According to ML-DFT (r2SCAN), MnSi [P2_13] has an α_V/3 at 300 K of 9.8 ppm/°C.

At the ML-HSE06+SOC level, InAs/InAlSb (In fraction 0.125) (substrate: InP(001)) (remark: this method failed a lab check) shows a CBO (In0.125Al0.875Sb relative to InAs) of 1.03 eV.